Surrogate-model predictions

The P–Cu complex (P_Si–Cu_i) in Si-I was studied in ML-predicted HSE (remark: shallow levels aren't counted), where its (+/0) donor level above the valence band equals 0.74 eV.

P interstitial migration in 3C-SiC (F-43m, #216) (charge state +3) was studied in ML-predicted r²SCAN, where its migration barrier equals 2.43 eV.

I on O's site next to N on O's site in monoclinic HfO2 (P21/c) was studied in ML-predicted HSE (remark: shallow levels aren't counted), where its (0/2−) transition level above the valence band equals 5.29 eV.

Cl interstitial migration in hexagonal La2O3 (P-3m1, #164) (charge state +1) was studied in surrogate HSE, where its migration barrier equals 1.4 eV.

The Ge–Be complex (Ge_In–Be_i) in cubic In2O3 was studied in surrogate HSE, where its binding energy Eb ((Ge_In–Be_i)³⁺ formed from Ge_In⁺ + Be_i²⁺, energy released on pairing) equals -0.37 eV.

Cd on Si's site next to interstitial O in β-Si3N4 (P63/m) was studied in ML-HSE, where its binding energy Eb ((Cd_Si–O_i)²⁻ formed from Cd_Si²⁻ + O_i⁰, energy released on pairing) equals 0.46 eV.

The vacancy–Cr complex (V_Si–Cr_i) in quartz (SiO2) (P3221, #154) was studied in ML-predicted HSE, where its binding energy Eb ((V_Si–Cr_i)⁺ formed from V_Si⁰ + Cr_i⁺, energy released on pairing) equals 5 eV.

Within ML-predicted HSE, Ga on Zr's site next to interstitial Cr in HfZrO4 (Pc) (an ordered alloy) is found to have a binding energy Eb ((Ga_Zr–Cr_i)²⁺ formed from Ga_Zr⁻ + Cr_i³⁺, energy released on pairing) of 1.42 eV.